A fitted model's guesses for known or invented materials.

Formula & Space group & Case & Method & Remark & Result \\
\hline
HLi$_6$AsO$_6$ & #166 & - & ML-r2SCAN meta-GGA & - & hole effective mass 4.2 m₀ \\
V$_2$AlC on diamond (110) & - & - & ML-r2SCAN meta-GGA & - & interfacial energy per unit area (γ$_{int}$) 2.45 J/m2 \\
Ta$_{0.6}$Ti$_{0.4}$O$_{2.3}$ deposited on GaN & - & - & ML-r2SCAN with hybrid band edges & a learned potential made the glass; this method failed a lab check & conduction band step from the semiconductor to the insulator 0.97 eV \\
Ga$_6$Pt$_5$ & #71 & (015) face & ML-r2SCAN+rVV10 & - & E$_{surf}$ 1.28 J/m2 \\
Li$_2$Ag$_2$P$_3$S$_5$ & #19 & - & ML-r2SCAN meta-GGA & - & modulus of rigidity (G) 14.5 GPa \\
crystalline MoScN2 on amorphous ZrO2 & - & - & ML-r2SCAN meta-GGA & a learned potential made the glass; this method failed a lab check & effective workfunction Φ$_{eff}$ 3.66 eV \\
Sr3Ga2Al3 & P63/mmc & (0001) surface & ML-RPBE & - & adsorption energy of CO calculated with the RPBE functional -0.73 eV \\
Ca2Mg3Al & P63/mmc & (20-21) surface & ML-r2SCAN+rVV10 & - & E$_{surf}$ 0.84 J/m2 \\
Sc$_3$MgRu$_4$ & #166 & (10$\bar{1}$1) face & ML-r2SCAN meta-GGA & - & E$_{surf}$ 1.98 J/m2 \\
hexagonal Hf (0001) on top of fcc Cu (111), coincidence cell 3 & - & - & ML-r2SCAN+rVV10 & this method failed a lab check & work per unit area to separate the interface into two free surfaces 3.96 J/m2 \\
hexagonal TiB$_2$ (0001) on top of rhombohedral CaMgC$_2$O$_6$ (10$\bar{1}$1) & - & - & ML-r2SCAN+rVV10 & this method failed a lab check & work per unit area to separate the interface into two free surfaces 1.64 J/m2 \\
Zn2Pt3Ge5 & Cmc21 & - & ML-r2SCAN meta-GGA & - & plasma energy 3.48 eV \\